# Predictions of a model fitted to DFT for real and hypothetical materials

- lutetium tungsten oxide (Lu6WO12) (R-3, rhombohedral): ML-evGW0 predicted bandgap energy 5.09 eV
- B2Se3 (P-1, triclinic): ML-hybrid DFT (HSE06) predicted bandgap energy 2.49 eV
- Y3OBr7 (P3m1, trigonal): ML-hybrid DFT (HSE06) predicted bandgap energy 4.72 eV
- Ti6Co5Rh (C2): ML-hybrid DFT (HSE06) predicted bandgap energy 0.00 eV
- V9Ni7O33 (Ia-3d): ML-hybrid DFT (HSE06) predicted bandgap energy 0.19 eV
- rubidium tin telluride (Rb2SnTe4) (P-1, triclinic): ML-hybrid DFT (HSE06) predicted bandgap energy 1.47 eV
- PbTa4O11 (R32): ML-hybrid DFT (HSE06) predicted bandgap energy 4.59 eV
- cesium hafnium rubidium fluoride (Cs10Hf5Rb2F30) (C2/m, monoclinic): ML-hybrid DFT (HSE06) predicted bandgap energy 1.90 eV
- CdAu2O4 (Fddd): ML-evGW0 predicted bandgap energy 2.79 eV
- mercury scandium sulfide (HgScS2) (C2/m, monoclinic): ML-hybrid DFT (HSE06) predicted bandgap energy 1.75 eV
- protactinium zirconium oxide (Pa3ZrO8) (Pm-3m, cubic): ML-hybrid DFT (HSE06) predicted bandgap energy 0.00 eV
- RbCdZn2(BO3)2F (P-31c, trigonal): ML-hybrid DFT (HSE06) predicted bandgap energy 4.56 eV